Estimated by a model fitted to DFT

NiSb₂ (010) [Pnnm]/BaSb₂O₆ (101̄1) [P3̄1m] junction
functional: ML-estimated r²SCAN+rVV10
remark: this method failed a lab check: work of separation
work of separation (WoS): 0.66 J m-2

Pnma AlO2H(100) on I-4 BAsO4(100)
functional: ML-estimated r²SCAN+rVV10
work of separation (WoS): 0.46 J m-2

Pm-3m SrTl(110) on P42/mnm TaO2(101)
functional: ML-estimated r²SCAN+rVV10
work of separation (WoS): 1.22 J m-2

Fd-3m Ge(111) on Fmmm Cs2P3(111)
functional: ML-estimated r²SCAN+rVV10
work of separation (WoS): 0.51 J m-2

LaSe (100) [Fm3̄m]/CuBr (110) [F4̄3m] junction
functional: ML-estimated r²SCAN+rVV10
remark: this method failed a lab check: work of separation
work of separation (WoS): 0.61 J m-2

MnS (100) [Fm3̄m]/Sr₃SiO (010) [Pnma] junction
functional: ML-estimated r²SCAN+rVV10
work of separation (WoS): 1.09 J m-2

TiSi₂ (010) [Cmcm]/Nb₃Se₄ (112̄0) [P6₃/m] junction
functional: ML-estimated r²SCAN+rVV10
work of separation (WoS): 1.96 J m-2

WSi₂ (001) [I4/mmm]/InGaSb₂ (001) [P4̄m2] [zincblende (100)] junction
functional: ML-estimated r²SCAN+rVV10
remark: this method failed a lab check: work of separation
work of separation (WoS): 1.59 J m-2

NbPd₃ (112) [I4/mmm]/CuAl₂ (110) [I4/mcm] junction
functional: ML-estimated r²SCAN+rVV10
work of separation (WoS): 3.75 J m-2

SnO₂ (110) [P4₂/mnm]/SrHBr (001) [P4/nmm] junction
functional: ML-estimated r²SCAN+rVV10
work of separation (WoS): 0.57 J m-2

LaCu₂ (101̄1) [P6/mmm]/TaNi₃ (010) [Pmmn] junction
functional: ML-estimated r²SCAN+rVV10
work of separation (WoS): 3.47 J m-2

Fd-3m LaNi2(110) on I-43m Pd16S7(110)
functional: ML-estimated r²SCAN+rVV10
work of separation (WoS): 3.47 J m-2

SrSn (001) [Cmcm]/NbN (101̄0) [P6̄m2] junction
functional: ML-estimated r²SCAN+rVV10
work of separation (WoS): 1.23 J m-2

Pd (110) [Fm3̄m]/GeSe (100) [Pnma] junction
functional: ML-estimated r²SCAN+rVV10
remark: this method failed a lab check: work of separation
work of separation (WoS): 2.6 J m-2

W (100) [Im3̄m]/ZnO (101̄0) [P6₃mc] junction
functional: ML-estimated r²SCAN+rVV10
remark: this method failed a lab check: work of separation
work of separation (WoS): 2.74 J m-2

ZnTe (111)B [F4̄3m]/GeTe (111) [Fm3̄m] junction
functional: ML-estimated r²SCAN+rVV10
work of separation (WoS): 0.57 J m-2

TiSi (001)–Pt (001) interface
functional: ML-estimated r²SCAN+rVV10
remark: this method has passed no lab check, and failed one on pairs that react
interfacial cleavage energy: 4.97 J m-2

NiAl (111) [Pm3̄m]/PtTe₂ (0001) [P3̄m1] junction
functional: ML-estimated r²SCAN+rVV10
work of separation (WoS): 1.85 J m-2

NdZn (110) [Pm3̄m]/TiN (100) [Fm3̄m] junction
functional: ML-estimated r²SCAN+rVV10
work of separation (WoS): 1.67 J m-2

Al-terminated Nb₂AlC (0001)–Rh (001) interface
functional: ML-estimated r²SCAN+rVV10
remark: this method has passed no lab check, and failed one on pairs that react
interfacial cleavage energy: 5.77 J m-2

P63/mmc Zr2InN(0001) on P4/mmm NbIr(110)
functional: ML-estimated r²SCAN+rVV10
work of separation (WoS): 5.01 J m-2

YSe (100) [Fm3̄m]/TlBr (110) [Pm3̄m] junction
functional: ML-estimated r²SCAN+rVV10
remark: this method failed a lab check: work of separation
work of separation (WoS): 0.54 J m-2

PaAs (100) [Fm3̄m]/CaAg (001) [Cmcm] junction
functional: ML-estimated r²SCAN+rVV10
work of separation (WoS): 1.4 J m-2

corundum-structured Ga₂O₃ (112̄0)–Al (001) interface
functional: ML-estimated r²SCAN+rVV10
remark: this method failed a lab check: a work of adhesion's change between two substrates
interfacial cleavage energy: 2.23 J m-2

ZrRu (110) [Pm3̄m]/Cu₁₅Si₄ (100) [I4̄3d] junction
functional: ML-estimated r²SCAN+rVV10
work of separation (WoS): 3.82 J m-2

BaO (100) [Fm3̄m]/SrMg₂As₂ (0001) [P3̄m1] junction
functional: ML-estimated r²SCAN+rVV10
work of separation (WoS): 1.01 J m-2

CdSe (100) [F4̄3m]/LuNiSb (100) [F4̄3m] junction
functional: ML-estimated r²SCAN+rVV10
work of separation (WoS): 1.82 J m-2

CaSnO₃ (100) [Pnma]/ZnSe (110) [F4̄3m] junction
functional: ML-estimated r²SCAN+rVV10
work of separation (WoS): 1.23 J m-2

TmTl (110) [Pm3̄m]/Rh (111) [Fm3̄m] junction
functional: ML-estimated r²SCAN+rVV10
work of separation (WoS): 3.85 J m-2

CaIr₂P₂ (101̄0) [P3₂21]/CaO (100) [Fm3̄m] junction
functional: ML-estimated r²SCAN+rVV10
work of separation (WoS): 1.15 J m-2

Mg (101̄0) [P6₃/mmc]/BaZrO₃ (110) [Pm3̄m] junction
functional: ML-estimated r²SCAN+rVV10
remark: this method failed a lab check: work of separation
work of separation (WoS): 1.05 J m-2

Pd (110) [Fm3̄m]/RbIO₃ (112̄0) [R3m] junction
functional: ML-estimated r²SCAN+rVV10
remark: this method failed a lab check: work of separation
work of separation (WoS): 0.95 J m-2